Note: every value here is a machine-learned estimate of the named method's result; none was calculated or measured. Some random noise has been added.

System: AuSn (relaxed from COD 1510301) on Si(001) with an interstitial Ta atom at the interface (remark: an idealized interface); functional: ML-estimated r2SCAN; energy of segregation (dopant at the optimal interface site minus dopant in the semiconductor): -1.1 eV.
Evaluating the pair binding energy for Sb substituting for Mo with a single Au adatom as its nearest neighbour in monolayer MoTe2 (remark: all defects neutral) with ML-estimated HSE06 gives 1.5 eV.
Turning to the MoN/Si(001) interface with an extra Au atom between lattice sites (remark: an idealized interface), the ML-estimated r2SCAN energy of segregation (dopant at the optimal interface site minus dopant in the semiconductor) amounts to -0.98 eV.
Next is the WB2/Si(111) interface with Ga on the Si sublattice (remark: an idealized interface), where ML-estimated r2SCAN puts the minimum segregation energy (interface minus semiconductor interior, at the most favourable site) at about -1.4 eV.
Density functional theory with ML-estimated HSE06 puts the neutral-pair binding energy (positive when the pair is more stable than its separate neutral parts) for the Pd_i defect and substitutional Na on the Sn site in adjacent positions in the rutile SnO2 lattice at 5.2 eV.
With the ML-estimated r2SCAN+rVV10 functional, the relaxed work of separation (cost per unit area of detaching the film, with the impurity on the more favourable face) for rock salt-type TiN(110) covered first with O at 11.2 atoms per nm² and then with In(101) (remark: this method has passed no lab check, and failed one on pairs that react) works out to about 1.46 J/m².
System: a single Mo interstitial sitting between the Ta2AlC film and the Si(111) surface (remark: an idealized interface); functional: ML-estimated r2SCAN; segregation energy (minimum dopant energy over interface sites minus its energy within the semiconductor): -2.44 eV.
Evaluating the interface segregation energy (lowest-energy interface site minus semiconductor bulk site) for one B atom in an interstitial position sitting between the Au film and the Si(111) surface (remark: an idealized interface) with ML-estimated r2SCAN gives -2.1 eV.
For the first-neighbour pair formed by one C atom in an interstitial position and one Ca atom in place of a host Ge atom in SiGe, ordered as zinc blende (the real alloy is random), the association energy (energy released on pairing, with all species neutral) at the ML-estimated HSE06 level of theory is 1.79 eV.
The entry for Ni(111) in contact with lithium niobate-type LiTaO3(11-20) across an interface containing 11.1 atoms/nm² of C (remark: not checked against measurements) records the ML-estimated r2SCAN work of separation as about 0.5 J/m2.
